BiMoO4F in I213 was studied in ML-r²SCAN, where its bulk modulus B$_{0}$ equals 35.7 GPa. Within ML-r2SCAN with HSE06 band edges, B on the N site ($\mathrm{B_{N}}$) in NaSbN$_{2}$ in I$\bar{4}$2d (remark: further charges may be stable) is found to have a (0/-) level relative to the valence band maximum of 2.18 eV.